ML-HSE06 predicts that HgIn2O4 in Fd-3m has an estimated band gap of 1.5 eV.
ML-HSE06 gives Tl3NaNp2S6 in C2/m an estimated band gap of 1.8 eV.
ML-HSE06 predicts that Ca6Al8Cd3Ga2As16 in P4bm has an estimated band gap of 1.4 eV.
ML-DD-r2SCANH with spin-orbit coupling predicts that BaUP2S8 in P42/mbc has an estimated band gap of 2.9 eV.
ML-HSE06 predicts that Ba2PtInO6 in C2/m has an estimated band gap of 0.3 eV.
ML-HSE06 gives InSb3S6 in P21/m an estimated band gap of 1.6 eV.
ML-HSE06 gives S2Ge3O12 in C2/c an estimated band gap of 5.3 eV.
ML-HSEsol gives AlSbSe3 in Cmc21 an estimated band gap of 1.8 eV.
ML-HSE06 predicts that Y16CuNi3S2 in Pmm2 has an estimated band gap of 0.0 eV.
ML-HSE06 predicts that Al2TlCu6P19 in Imm2 has an estimated band gap of 1.2 eV.
ML-HSE06 gives NaY16Ag7Au8O32 in P41 an estimated band gap of 3.1 eV.
ML-HSE06 gives Mg11RhMo6O24 in P1 an estimated band gap of 1.5 eV.